Estimates from a network trained on simulations:

Nb–Si–Al–O glass (11.6 at.% Nb, 11.3 at.% Si, 10.3 at.% Al and 66.9 at.% O); ML-r²SCAN+rVV10 (remark: a learned potential made the glass); tensile modulus: 74 GPa
amorphous B51H33N16 at 2.009 g/cm³; ML-r²SCAN+rVV10 (remark: a learned potential made the glass); tensile modulus: 189 GPa